Formula & Symmetry & Method & Cohesive energy per atom [eV per atom] \\
\hline
Ba$_{3}$Ir$_{2}$In$_{4}$ & C2/m & ML-r2SCAN & 3.76 \\
Mg2MnB6 & Pbam & ML-r2SCAN & 5.07 \\